Machine-learning estimates, not calculations

Pnma NiGe(001) on Pm-3n V3Sb(100) was studied in ML-r²SCAN+rVV10, where its work of separation equals 3.18 J m⁻².
Within ML-r²SCAN+rVV10, a cubic NiMnSb(111)/tetragonal ZnF₂(110) stack (remark: this method failed a lab check: work of separation) is found to have a work of separation of 1.47 J m⁻².